We used a machine-learned model to estimate what the named method would give for every value below; these are not calculations or measurements. Some random noise has been added.

Note on the Rh(111)/KTaO3(110) junction incorporating 8.9 atoms of titanium per square nanometre (remark: this method failed a lab check: a work of adhesion's change between two substrates): work of adhesion (energy per area to part the interface into relaxed surfaces, leaving the impurity where the energy is lower) with ML-predicted r²SCAN+rVV10 is 2.5 J/m2.
According to ML-predicted r2SCAN, the segregation energy per dopant atom for substitutional zinc in the interfacial region of Ga/Si(100) (remark: an idealized interface) equals -1.5 eV.
Entry for an interface between WB and Si(110) containing germanium on the Si sublattice (remark: an idealized interface): ML-predicted r2SCAN segregation energy per dopant atom = -0.1 eV.
We consider the Zn_Si substitutional defect at the buried interface of Ni3Ge-covered Si(111) (remark: an idealized interface), for which the ML-predicted r2SCAN bulk-to-interface transfer energy (dopant energy at the best interface site minus that in the semiconductor) is about -1.7 eV.
For the E_bind for neutral pair from neutral constituents (energy cost of separating the pair) for the Cd_Si–Nb_Si complex in silicon (Si), the ML-predicted HSE06 value is 1.4 eV.
Checked the ML-predicted r2SCAN energy of segregation (dopant at the optimal interface site minus dopant in the semiconductor) for silicon occupying one Ge site at the buried interface of Sr (fcc)-covered Ge(100) (remark: an idealized interface) and got about -0.2 eV.
Property: interstitial trapping energy; system: germanium (Ge) containing an extra nickel atom between lattice sites attached to a dopant-vacancy complex of composition Al4V (remark: all defects neutral); ML-predicted HSE06 value: 1.8 eV.
The value we adopt for the ML-predicted HSE06 binding energy (positive if they attract) (between neutral defects) of N on Si's site next to interstitial C in diamond cubic Si (Fd-3m) is 3.0 eV.
